Output of a DFT surrogate (not calculations)

At the ML-r2SCAN level, CaTiTeO₆ (P312) (temperature: 300) shows a lattice contribution to the thermal conductivity at 300 K (directional average, single isotope per element, r2SCAN + BTE) of 7.2 W/(m K). According to ML-r2SCAN+rVV10, BeSnAs₂ (I-42d) has a lattice contribution to the thermal conductivity at 300 K (directional average, single isotope per element, r2SCAN + BTE) of 27.8 W/(m K). According to ML-r2SCAN+rVV10, AgCd2GaTe4 (I-42m) (temperature: 300) has a lattice contribution to the thermal conductivity at 300 K (directional average, single isotope per element, r2SCAN + BTE) of 2.03 W/(m K). At the ML-r2SCAN+rVV10 level, GeB₂S₄ (P-3m1) (temperature: 300) shows a lattice contribution to the thermal conductivity at 300 K (directional average, single isotope per element, r2SCAN + BTE) of 8.7 W/(m K). At the ML-r2SCAN level, BaMgNBr (R3m) (for T = 300 K) shows an isotopically pure lattice thermal conductivity of 3.05 W/(m K). At the ML-r2SCAN level, CsKLi8Al2O8 (Cm) (at 300 K) shows an isotopically pure lattice thermal conductivity of 2.83 W/(m K). According to ML-r2SCAN+rVV10, KCa₇Ce₁₄GaSe₃₁ (P-1) (for T = 300 K) has an isotopically pure lattice thermal conductivity of 1.31 W/(m K). According to ML-r2SCAN, CsF (Fm-3m) (for T = 300 K) has an isotopically pure lattice thermal conductivity of 2.57 W/(m K). At the ML-r2SCAN+rVV10 level, ScSiSe₃ (P-31m) (for T = 300 K) shows an isotopically pure lattice thermal conductivity of 8.2 W/(m K). According to ML-r2SCAN, AgMgScF6 (P-31c) (at 300 K) has an isotopically pure lattice thermal conductivity of 1.59 W/(m K). At the ML-r2SCAN level, Sr₂Li₄MnN₅ (C2/m) (for T = 300 K) shows an isotopically pure lattice thermal conductivity of 3.3 W/(m K). According to ML-r2SCAN+rVV10, TlTaCl6 (C2/c) (at 300 K) has an isotopically pure lattice thermal conductivity of 0.46 W/(m K). At the ML-r2SCAN+rVV10 level, Fe₃VO₇ (R3m) shows a lattice contribution to the thermal conductivity at 300 K (directional average, single isotope per element, r2SCAN + BTE) of 3.8 W/(m K). At the ML-r2SCAN level, C₅H₄BrNO (Pna2₁) shows a lattice contribution to the thermal conductivity at 300 K (directional average, single isotope per element, r2SCAN + BTE) of 1.38 W/(m K). According to ML-r2SCAN, Ba4Tm3Ag3Te6Se6 (C2) has a lattice contribution to the thermal conductivity at 300 K (directional average, single isotope per element, r2SCAN + BTE) of 0.69 W/(m K). According to ML-r2SCAN+rVV10, ZnGa₄As₄Te (R3m) has a lattice contribution to the thermal conductivity at 300 K (directional average, single isotope per element, r2SCAN + BTE) of 18.2 W/(m K). At the ML-r2SCAN+rVV10 level, BaCdBeSb₂ (Pnma) (temperature: 300) shows a lattice contribution to the thermal conductivity at 300 K (directional average, single isotope per element, r2SCAN + BTE) of 1.37 W/(m K). At the ML-r2SCAN level, Sr6ZrO8 (Fm-3m) (at 300 K) shows an isotopically pure lattice thermal conductivity of 4.7 W/(m K). According to ML-r2SCAN, Ba₆AlIrPtCl₂O₁₂ (P-3m1) (for T = 300 K) has an isotopically pure lattice thermal conductivity of 1.58 W/(m K). At the ML-r2SCAN level, Ag2ZnSiTe3S (Cm) shows a lattice contribution to the thermal conductivity at 300 K (directional average, single isotope per element, r2SCAN + BTE) of 0.89 W/(m K). At the ML-r2SCAN level, RbNaLiSe₃ (C2/c) (for T = 300 K) shows an isotopically pure lattice thermal conductivity of 0.73 W/(m K). At the ML-r2SCAN+rVV10 level, Y₂SeO₂ (Immm) (for T = 300 K) shows an isotopically pure lattice thermal conductivity of 10.9 W/(m K). At the ML-r2SCAN+U level, V₂InRh₁₁O₂₁ (P-3) (for T = 300 K) shows an isotopically pure lattice thermal conductivity of 15.2 W/(m K). According to ML-r2SCAN, MgSiN₂ (Pna2₁) (for T = 300 K) has an isotopically pure lattice thermal conductivity of 61 W/(m K).